Surrogate-model predictions

Task: estimate the ML-estimated HSE06 result for a complex of a Mg atom occupying a Hf site and a Re atom occupying a Hf site in m-HfO2.
Answer: binding energy associated with Mg_Hf(-2) + Re_Hf(+1) → Mg_Hf–Re_Hf(-1) 0.63 eV

Task: estimate the ML-HSE06 result for a Zn_Si substitution beside As at a Si site in 4H-SiC.
Answer: pair binding energy for a Fermi level at mid-gap 0.91 eV